Surrogate-model predictions

crystal	theory	remark	work of separation [J/m²]
V6Si5(010) [Ibam]/K(100) [Im-3m]	ML-predicted r2SCAN+rVV10	-	1.06
Ba3SnO(110) [Pm-3m]/ZrTe3(10-1) [P21/m]	ML-predicted r2SCAN+rVV10	-	1.12
P63/mmc Be(0001) on P63/mmc GaS(0001)	ML-predicted r2SCAN+rVV10	this method failed a lab check: work of separation	0.24
W2B(001) [I4/mcm]/CaZrO3(010) [Pnma]	ML-predicted r2SCAN+rVV10	this method failed a lab check: work of separation	3.17
MoP2(010) [Cmc21]/CuS(0001) [P63/mmc]	ML-predicted r2SCAN+rVV10	-	1.18
GeTe(110) [Fm-3m]/PbTiO3(100) [P4mm]	ML-predicted r2SCAN+rVV10	-	0.6
Nb3S4(11-20) [P63/m]/CuAu(110) [P4/mmm]	ML-predicted r2SCAN+rVV10	-	1.27
Pm-3m LaMg(111) on P3121 AlPO4(0001)	ML-predicted r2SCAN+rVV10	this method failed a lab check: work of separation	2.31